ML-r²SCAN gives Gd4Ru6O19 (space group I23) (remark: without LO-TO splitting) a highest zone-center phonon of 720 cm-1.
ML-DD-RSH-CAM predicts that the O vacancy in barium selenate (space group P-1) (remark: further charges may be stable) has a transition level above valence band (+1/0) of 3.14 eV.
an ML model of a dielectric-dependent hybrid+SOC predicts that the BiSc0.5Lu0.5O3–Sr0.5Pb0.5HfO3 heterointerface on a (001) SrTiO3 substrate (remark: this method failed a lab check) has a hole barrier from the first layer into the second of 0.13 eV.
ML-r²SCAN predicts that gallium fluoride (space group R-3c) (evaluated at temperature T = 300 K) has an isotopically pure lattice thermal conductivity of 12.4 W/(m K).
ML-r²SCAN gives the neutral N vacancy in Ti3AgN (space group Pm-3m) (nitrogen-rich environment) a formation energy of 4.99 eV.
ML-HSE06 predicts that terbium pyrogermanate (space group P-1) (remark: without LO-TO splitting) has a highest zone-center phonon of 888 cm-1.
ML-r²SCAN predicts that Ho2SbO4(PO4) (space group I-4m2) has an electronic permittivity by r2SCAN of 3.37.
ML-r2SCAN+rVV10 predicts that non-crystalline 43.5TeO2·19Ga2O3·17In2O3·20.4WO3 (remark: a learned potential made the glass) has a formation energy of -1.76 eV/atom.
ML-r2SCAN+rVV10 gives the neutral Nb vacancy in Nb2RhIrSn2 (space group Pm) (niobium-rich environment) a formation energy of 4.09 eV.
ML-r²SCAN gives the (20-1) surface of Sc6As2P3Se (space group C2/m) a work function of 3.92 eV.
ML-r2SCAN with HSE06 band edges gives the O vacancy in Y2O2(O2) (space group C2/m) (remark: further charges may be stable) a transition level above valence band (0/-1) of 2.64 eV.
ML-r²SCAN gives Ba2PdPt2 (space group P-6m2) a formation energy of -0.74 eV/atom.